Calculated results with some random noise added

1. AlN, migration of the Cr interstitial, q = 0: approximate DFT (r2SCAN) (remark: At the highest saddle the closed shell isn't the lowest electronic state; If the spin changes on the way, to 4 unpaired electrons, the barrier in r2SCAN could be as low as 1.31 eV; If the spin changes on the way, to 4 unpaired electrons, the barrier in HSE06 could be as low as 1.23 eV; If the spin changes on the way, to 2 unpaired electrons, the barrier in r2SCAN in the smaller cell could be as low as 1.58 eV) migration barrier (within the (0 0 1) plane) 3.04 eV